Learned estimates of DFT results for real and hypothetical materials (not simulated directly).

Calculations on BaSrBiSbO6 (space group #216) with ML-r2SCAN0 yield an electronic permittivity of 4.26.
Calculations on Si solute in Pd at 900 K with ML-DFT (r2SCAN) yield a free energy of segregation to grain boundaries of -0.91 eV.
With ML-DFT (r2SCAN), we obtain for the (110) surface plane of K3YSi2O7 (space group #76) an ionization potential of 4.21 eV.
Calculations on Rb2Cs2CdSb2 (space group #166) with ML-r2SCAN+rVV10 yield a hole mass of 1.53 m_e.